Properties predicted by machine learning for materials that may not exist (not simulated directly)

When Se-Ga-Si glass (18 at.% Ga and 9 at.% Si, balance Se) is calculated with ML-HSE (remark: a learned potential made the glass), the estimated gap without tail states is 2.08 eV.
We ran ML-HSE on S-Sb-Ge-Ga glass (44 at.% Sb, 6 at.% Ge and 5 at.% Ga, balance S) (remark: a learned potential made the glass) and found that its estimated gap without tail states is 1.72 eV.
We ran ML-r²SCAN+D3 on S-Ge-Te-Ga glass (18 at.% Ge, 17 at.% Te and 7 at.% Ga, balance S) (remark: a learned potential made the glass) and found that its estimated gap without tail states is 1.58 eV.
When aluminum silicon yttrium oxide glass (Al0.54Si0.35Y0.11O1.675) is calculated with ML-r²SCAN (remark: a learned potential made the glass), the estimated gap with tail states is 4.47 eV.
We ran ML-r²SCAN on YSiAlON glass (18.89 at.% Y, 18.89 at.% Si, 0.77 at.% Al, 49.77 at.% O and 11.67 at.% N) (remark: a learned potential made the glass) and found that its estimated gap with tail states is 3.74 eV.
We ran ML-r²SCAN+D3 on As-Sb-Te-Se glass (22 at.% Sb, 20 at.% Te and 18 at.% Se, balance As) (remark: a learned potential made the glass) and found that its estimated gap without tail states is 1.16 eV.
We ran ML-HSE on Se-Ge-Te-Sb glass (24 at.% Ge, 16 at.% Te and 14 at.% Sb, balance Se) (remark: a learned potential made the glass) and found that its estimated gap without tail states is 1.81 eV.
We ran ML-HSE on amorphous Ti42Si36Al22 oxide (remark: a learned potential made the glass) and found that its estimated gap with tail states is 4.30 eV.
When silicon titanium magnesium oxide glass (Si0.53Ti0.26Mg0.21O1.79) is calculated with ML-r²SCAN (remark: a learned potential made the glass), the estimated gap with tail states is 3.13 eV.
We ran ML-r²SCAN+D3 on Ge-Te-Se-Si glass (27 at.% Te, 20 at.% Se and 11 at.% Si, balance Ge) (remark: a learned potential made the glass) and found that its estimated gap without tail states is 1.19 eV.
We ran ML-r²SCAN+D3 on amorphous Ge45As16Se39 (remark: a learned potential made the glass) and found that its estimated gap without tail states is 1.33 eV.
We ran ML-r²SCAN+D3 on amorphous Te22Si24Se54 (remark: a learned potential made the glass) and found that its estimated gap without tail states is 1.73 eV.